monoclinic CuOs₃O₈ (space group P2₁/c, monoclinic), Os_Cu center by ML-r2SCAN with HSE06 band edges (remark: further charges may be stable) → transition level above valence band (+1/0) 0.97 eV
trigonal YAg₂InO₄ (space group P3̄m1, trigonal) by ML-r2SCAN → shear modulus 28.9 GPa
non-crystalline Ag₆As₆₁Sb₁₃Te₂₀ (at.%) by ML-r2SCAN+rVV10 (remark: a learned potential made the glass) → Young's modulus 30.6 GPa
orthorhombic Al₅Ge₁₂Ir₁₅ (space group Fmmm, orthorhombic) by ML-r2SCAN → formation energy -0.40 eV per atom
tetragonal BaPd₅Si (space group P4/mmm, tetragonal) by ML-r2SCAN → bulk modulus 107 GPa
P63/mmc Co(0001) on P63/mmc K3Bi(0001) by ML-r2SCAN+rVV10 with HSE06 band edges (remark: this method failed a lab check) → electron barrier -0.37 eV
BeTe (110) (F4̄3m) covered by WSe₂ (0001) (P6₃/mmc) by ML-r2SCAN+rVV10 with HSE06 band edges → valence offset (film less substrate) 0.43 eV
amorphous SiO2/HfO2 with an oxide layer of 50% Be and 50% Ge by ML-r2SCAN (remark: a learned potential made the glass; this method failed a lab check; the HfO2 is largely crystalline) → threshold shift 0.089 V
InGaAs (In fraction 0.6875)/Hg₀.₃₁₂₅Zn₀.₅Mg₀.₁₈₇₅S₀.₅₆₂₅Te₀.₄₃₇₅ interface on InP(001) by ML-HSE06 with spin–orbit coupling (remark: this method failed a lab check) → electron barrier from the first layer into the second 0.45 eV
monoclinic Ba₁₀Si₂Sn₃O₂₀ (space group C2, monoclinic) by ML-r2SCAN → formation energy -2.84 eV per atom
trigonal MgInAlF₆ (space group P312, trigonal) by ML-r2SCAN (remark: without LO-TO splitting) → highest zone-center phonon 578 cm⁻¹
AgPS2 (space group R-3) by ML-r2SCAN → electron effective mass 2.08 electron masses
non-crystalline Fe₂₁In₆Te₇₃ (at.%) by ML-r2SCAN (remark: a learned potential made the glass) → static dielectric constant 27.9
triclinic SbMg₂O₂(PO₄) (space group P1̄, triclinic) by ML-HSE06 → electronic permittivity 3.11
monoclinic CuBO₂ (space group Pm, monoclinic) by ML-r2SCAN → static dielectric constant 7.5
LaNi2Ge2 (space group R3m) by ML-r2SCAN → formation energy -0.66 eV per atom